# Machine-learning estimates for real and hypothetical materials (not first-principles results)

When amorphous Ga6Se94 is calculated with ML-r2SCAN+rVV10 (remark: a learned potential made the glass), the energy of formation is 0.01 eV per atom.

We ran ML-r2SCAN+rVV10 on ZrO2–SiO2–Al2O3–HfO2 glass (41.1 mol% ZrO2, 34.3 mol% SiO2, 14.3 mol% Al2O3, 10.3 mol% HfO2) (remark: a learned potential made the glass) and found that its energy of formation is -3.33 eV per atom.

We ran ML-r2SCAN+rVV10 on Al2O3–SrO–TiO2–HfO2 glass (33.3 mol% Al2O3, 32 mol% SrO, 26.7 mol% TiO2, 8 mol% HfO2) (remark: a learned potential made the glass) and found that its energy of formation is -3.33 eV per atom.

When amorphous Pd79W18Al3 is calculated with ML-r²SCAN (remark: a learned potential made the glass), the energy of formation is 0.00 eV per atom.

We ran ML-r²SCAN on Y83S15Al2 glass (remark: a learned potential made the glass) and found that its energy of formation is -0.51 eV per atom.

When Ta2O5–HfO2–BaO glass (39.9 mol% Ta2O5, 30.8 mol% HfO2, 29.4 mol% BaO) is calculated with ML-r2SCAN+rVV10 (remark: a learned potential made the glass), the energy of formation is -3.29 eV per atom.

When amorphous Fe62Ge21Co17 is calculated with ML-r²SCAN (remark: a learned potential made the glass), the energy of formation is 0.03 eV per atom.

We ran ML-r2SCAN+rVV10 on ZrO2–Al2O3–SnO2–SiO2 glass (58.8 mol% ZrO2, 17.6 mol% Al2O3, 17.6 mol% SnO2, 5.9 mol% SiO2) (remark: a learned potential made the glass) and found that its energy of formation is -3.20 eV per atom.